* Ca2BiPtO6 in P21/c: ML-DFT (r2SCAN) B_0 141 GPa
* AgPbBr3 in R3c: ML-r²SCAN+rVV10 average electron effective mass 1.0 m_0
* rhombohedral YI3(0001)/tetragonal CuGaS2(110): ML-r²SCAN+rVV10 with HSE06 band edges valence band discontinuity ΔE_v (positive if higher in YI3) -0.8 eV
* MnNiPt3 intermetallic in #63: ML-DFT (r2SCAN) plasma energy ħω_p 4.0 eV
* Fe0.53Co0.19Ta0.1B0.18 metallic glass: ML-DFT (r2SCAN) (remark: a learned potential made the glass) density ρ 9.1 g cm⁻³
* La2AgPd7Se3S8 in P-6m2: ML-DFT (r2SCAN) plasma energy ħω_p 1.9 eV
* iron rhodium silicide FeRhSi2 in #4: ML-DFT-PBEsol electron-phonon resistivity at 300 K 83 μΩ-cm
* Sn in Ag at 650 K: ML-DFT (r2SCAN) free energy of grain boundary segregation -0.1 eV
* a-Ga0.09Ge0.13As0.09Te0.27S0.42: ML-r²SCAN+D3 (remark: a learned potential made the glass) energy of formation per atom -0.2 eV atom⁻¹
* Ca2Pd4AuSn3 intermetallic in #115: ML-DFT (r2SCAN) ΔE_f -0.6 eV atom⁻¹
* a-Ti0.5La0.33Lu0.17O1.75: ML-DFT (r2SCAN) (remark: a learned potential made the glass) static dielectric constant 23
* CaRuAl4 intermetallic in #51: ML-DFT (r2SCAN) plasma energy ħω_p 3.9 eV
* crystalline RuTc on amorphous ZrO2: ML-DFT (r2SCAN) (remark: a learned potential made the glass; this method failed a lab check) Φ_m,eff 4.3 eV
* BaSrY4Zn2CuAu in #131: ML-DFT (r2SCAN) estimated band gap E_g 0.0 eV
* 6H-SiC(0001) covered by PdSn: ML-r²SCAN with HSE06 band edges (remark: this method failed a lab check) Schottky barrier height for electrons 1.3 eV
* zirconium tin lead oxide ZrSn3PbO9 in #31: ML-hybrid DFT (HSE06) estimated band gap E_g 3.5 eV
* amorphous boron-carbon-nitrogen-hydrogen (17 at.% B, 42 at.% C, 18 at.% N and 23 at.% H, mass density 2.899 g cm⁻³): ML-DFT (r2SCAN) (remark: a learned potential made the glass) static dielectric constant 8
* tetragonal AgAlS2(101) on pyrite-type RuSe2(100): ML-r²SCAN+rVV10 (remark: this method failed a lab check) separation work 0.8 J/m2
* KTlF3 in P-1: ML-DFT (r2SCAN) hole mass 2.3 m_0
* a-Sn0.53Ge0.23In0.15Si0.09O1.93: ML-DFT (r2SCAN) (remark: a learned potential made the glass) static dielectric constant 12
* CuZnIn2 in Amm2: ML-DFT (r2SCAN) estimated band gap E_g 0.0 eV
* cesium selenide CsSe in #140, 300 K: ML-r²SCAN+rVV10 lattice contribution to thermal conductivity in the isotopically pure limit 0.6 W m⁻¹ K⁻¹
* strontium copper sulfide SrCu2S2 in #139: ML-r²SCAN and r²SCAN+rVV10 ε(0) 21
* amorphous In91Au9 oxide: ML-r²SCAN with HSE06's shift (remark: a learned potential made the glass; this method failed a lab check) estimated Tauc gap 2.0 eV
* Zn2Sn2Sb3As in #5, Fe dopant on a Sb site: an ML model of the study of a defect (r²SCAN+rVV10, against HSE06's band edges) (remark: further charges may be stable) defect formation energy at mid-gap under the most favorable growth conditions 1.8 eV
* silver mercury aluminum selenide AgHg2AlSe4 in #82, Hg vacancy, at the allowed chemical potentials that minimize its formation energy: ML-r²SCAN+rVV10 with HSE06 band edges (remark: further charges may be stable) energy of defect formation with the Fermi level at the gap centre 1.2 eV
* amorphous Sb44Ta36Al20 oxide: ML-DFT (r2SCAN) (remark: a learned potential made the glass) estimated band gap E_g including band-tail states 3.2 eV
* TaNbCH in P3m1, C migration by the vacancy mechanism, path: the easiest: ML-r²SCAN on a learned potential's paths activation energy for migration 3.1 eV
* a-Si0.15As0.19Se0.66: ML-r²SCAN+D3 (remark: a learned potential made the glass) energy of formation per atom -0.2 eV atom⁻¹
* amorphous Ba2Nb2O7 on Si: ML-r²SCAN with hybrid band edges (remark: a learned potential made the glass; this method failed a lab check) conduction band discontinuity ΔE_c (positive if higher in Ba2Nb2O7) 1.1 eV
* a-Hf0.38Zr0.37Ti0.17Nb0.08O2.04: ML-r²SCAN with HSE06's shift (remark: a learned potential made the glass; this method failed a lab check) estimated Tauc gap 4.3 eV
* Fdd2 Ag2O3(010) on P-4m2 GaInSb2(100) [zincblende (110)]: ML-r²SCAN+rVV10 (remark: this method failed a lab check) separation work 4.3 J/m2